Rough figures, taken from calculations and perturbed at random

crystal & space group & case & theory & binding energy (positive if they attract) (N_O(+1) + N_O(+1) → N_O–N_O(+2)) [eV] \\
\hline
monoclinic ZrO2 & P21/c & N on O's site next to N on O's site & approximate DFT-HSE06 & 3.72 \\